{"formula": "Ba3CoO5 (101)", "sg": "I4/mcm", "xc": "ML-r2SCAN+U", "tensile surface stress averaged over directions [N/m]": -0.05}
{"formula": "BTe (10-10)", "sg": "P63/mmc", "xc": "ML-r²SCAN", "tensile surface stress averaged over directions [N/m]": 0.17}
{"formula": "ScRhPtSn (100)", "sg": "F-43m", "xc": "ML-r²SCAN", "tensile surface stress averaged over directions [N/m]": 1.84}
{"formula": "Ti4GeBi7 (110)", "sg": "P-1", "xc": "ML-r²SCAN", "tensile surface stress averaged over directions [N/m]": 1.06}
{"formula": "Pb3SbTe2 (116)", "sg": "I4/mmm", "xc": "ML-r2SCAN+rVV10", "tensile surface stress averaged over directions [N/m]": 0.20}
{"formula": "CaZnCr(PO4)2 (-111)", "sg": "P-1", "xc": "ML-r2SCAN+U", "tensile surface stress averaged over directions [N/m]": 1.64}
{"formula": "Ni(VO)2(PO4)2 (110)", "sg": "P21/c", "xc": "ML-r2SCAN+U", "tensile surface stress averaged over directions [N/m]": 0.79}
{"formula": "CrI2 (20-1)", "sg": "C2/m", "xc": "ML-r2SCAN+U+rVV10", "tensile surface stress averaged over directions [N/m]": 0.11}
{"formula": "Ta6NiOs (210)", "sg": "Pm-3", "xc": "ML-r²SCAN", "tensile surface stress averaged over directions [N/m]": 3.04}
{"formula": "Y3VO5(ONi)3 (10-1)", "sg": "P21/m", "xc": "ML-r2SCAN+U", "tensile surface stress averaged over directions [N/m]": 1.29}
{"formula": "SrCo2Ge2 (101)", "sg": "I4/mmm", "xc": "ML-r²SCAN", "tensile surface stress averaged over directions [N/m]": 0.14}
{"formula": "Ba4Mg3Zn (104)", "sg": "P4/mmm", "xc": "ML-r²SCAN", "tensile surface stress averaged over directions [N/m]": 0.25}
{"formula": "Ca2YRuO6", "sg": "Pc", "case": "(010) surface", "xc": "ML-r²SCAN", "tensile surface stress averaged over directions [N/m]": 0.11}
{"formula": "Ti6CO3N2", "sg": "C2/m", "case": "(11-2) surface", "xc": "ML-r²SCAN", "tensile surface stress averaged over directions [N/m]": 3.52}
{"formula": "LiSeCN (001)", "sg": "Pnma", "xc": "ML-r²SCAN", "tensile surface stress averaged over directions [N/m]": 0.15}
{"formula": "Pt5AgGe", "sg": "P4/mmm", "case": "(104) surface", "xc": "ML-r²SCAN", "tensile surface stress averaged over directions [N/m]": 2.38}
{"formula": "CaSc2S4 (100)", "sg": "Pnma", "xc": "ML-r²SCAN", "tensile surface stress averaged over directions [N/m]": -0.28}
{"formula": "SrGe4Te5", "sg": "Immm", "case": "(105) surface", "xc": "ML-r2SCAN+rVV10", "tensile surface stress averaged over directions [N/m]": -0.08}
{"formula": "Ni11Tl6Ge4 (110)", "sg": "I4/mmm", "xc": "ML-r²SCAN", "tensile surface stress averaged over directions [N/m]": 1.45}
{"formula": "CSiAl", "sg": "P3m1", "case": "(11-20) surface", "xc": "ML-r²SCAN", "tensile surface stress averaged over directions [N/m]": 0.33}
{"formula": "La10MgFe2Si6C4 (110)", "sg": "Pmm2", "xc": "ML-r²SCAN", "tensile surface stress averaged over directions [N/m]": 0.66}
{"formula": "Ca6MgAl5 (110)", "sg": "Cm", "xc": "ML-r²SCAN", "tensile surface stress averaged over directions [N/m]": 0.64}
{"formula": "As2Te3 (100)", "sg": "Pnma", "xc": "ML-r2SCAN+rVV10", "tensile surface stress averaged over directions [N/m]": 0.18}
{"formula": "Pd3RhTe2", "sg": "Ibam", "case": "(130) surface", "xc": "ML-r²SCAN", "tensile surface stress averaged over directions [N/m]": 1.64}
{"formula": "Zr4C3N (110)", "sg": "Pm-3m", "xc": "ML-r²SCAN", "tensile surface stress averaged over directions [N/m]": 0.67}
{"formula": "CaGdZnO3F", "sg": "Imm2", "case": "(031) surface", "xc": "ML-r2SCAN+U", "tensile surface stress averaged over directions [N/m]": 0.42}
{"formula": "BaCaCuGeSi2 (111)", "sg": "Fmmm", "xc": "ML-r²SCAN", "tensile surface stress averaged over directions [N/m]": 0.35}
{"formula": "Ti7Nb2NiS8 (110)", "sg": "Pm-3", "xc": "ML-r²SCAN", "tensile surface stress averaged over directions [N/m]": 0.04}
{"formula": "Cr2B3 (131)", "sg": "Cmcm", "xc": "ML-r²SCAN", "tensile surface stress averaged over directions [N/m]": 4.03}
{"formula": "CsPrS2", "sg": "R-3m", "case": "(0001) surface", "xc": "ML-r2SCAN+rVV10", "tensile surface stress averaged over directions [N/m]": 0.10}
{"formula": "Sr3ErSc2Si20Pd18 (010)", "sg": "Ima2", "xc": "ML-r²SCAN", "tensile surface stress averaged over directions [N/m]": 1.01}
{"formula": "CaCrNiB2 (001)", "sg": "I-4m2", "xc": "ML-r²SCAN", "tensile surface stress averaged over directions [N/m]": 0.66}